# Estimates from a network trained on simulations for possibly hypothetical materials (not simulated directly)

With ML-r2SCAN, we obtain for the strontium–lutetium anti-site defect pair in Sr3Lu9O2 in P-3m1 (charge: 0) an energy to exchange two nearby atoms of 0.57 eV.
With ML-r2SCAN, we obtain for the gallium–ruthenium anti-site defect pair in ScGa28SbRu37 in Cm (charge: 0) an energy to exchange two nearby atoms of 0.12 eV.
With ML-r²SCAN+rVV10, we obtain for the barium–nickel anti-site defect pair in Ni6BaGeSe8 in P3m1 (charge: 0) an energy to exchange two nearby atoms of 3.22 eV.
Calculations on the arsenic–strontium anti-site defect pair in SrAs2S4 in P1 (charge: 0) with ML-r2SCAN yield an energy to exchange two nearby atoms of 1.31 eV.
Calculations on Al and Ga on each other's sites in In2GaAlO4 in P1 (charge: 0) with ML-r2SCAN yield an energy to exchange two nearby atoms of -0.02 eV.
Calculations on the indium–iron anti-site defect pair in RuFe3In3Ta2 in P-6m2 (charge: 0) with ML-r2SCAN yield an energy to exchange two nearby atoms of 0.88 eV.
Calculations on the iridium–silicon anti-site defect pair in IrZr5Si2 in I4/mcm (charge: 0) with ML-r2SCAN yield an energy to exchange two nearby atoms of 0.91 eV.
Calculations on the nickel–tungsten anti-site defect pair in WNiRa2O6 in Fm-3m (charge: 0) with ML-r²SCAN+U yield an energy to exchange two nearby atoms of 3.77 eV.
With ML-r2SCAN, we obtain for Ge and Mg on each other's sites in Mg3Ge in P42/n (charge: 0) an energy to exchange two nearby atoms of 1.67 eV.
With ML-r2SCAN, we obtain for Pt and O on each other's sites in PtO2 in Pnma (charge: 0) an energy to exchange two nearby atoms of 7.07 eV.
With ML-r2SCAN, we obtain for the barium–selenium anti-site defect pair in Sc6Ir3Se2Ba in C2/m (charge: 0) an energy to exchange two nearby atoms of 4.51 eV.
With ML-r2SCAN, we obtain for the ruthenium–magnesium anti-site defect pair in RuMgSc in Cmcm (charge: 0) an energy to exchange two nearby atoms of 1.61 eV.
Calculations on the niobium–rhodium anti-site defect pair in RhNb3 in Pm-3n (charge: 0) with ML-r2SCAN yield an energy to exchange two nearby atoms of 1.09 eV.
Calculations on the selenium–tungsten anti-site defect pair in tungsten(IV) selenide in P63/mmc (charge: 0) with ML-r²SCAN+rVV10 yield an energy to exchange two nearby atoms of 8.62 eV.
Calculations on the bismuth–rhodium anti-site defect pair in BiRh3O6 in R-3 (charge: 0) with ML-r2SCAN yield an energy to exchange two nearby atoms of 2.26 eV.
Calculations on the manganese–palladium anti-site defect pair in Pd3Mn in Pm-3m (charge: 0) with ML-r2SCAN yield an energy to exchange two nearby atoms of 0.54 eV.